ML estimates for known or invented materials.

Formula	Theory	Result
triclinic Ca2V2O7 (101)/orthorhombic CsO (013) stack, lattice match 2	ML-r2SCAN+rVV10 with HSE06 band edges	valence band step from CsO to Ca2V2O7 -3.16 eV
rhombohedral Bi2Te2Se (0001)/rhombohedral CdCN2 (11-20) stack	ML-r2SCAN+rVV10 with HSE06 band edges	valence band step from CdCN2 to Bi2Te2Se -0.10 eV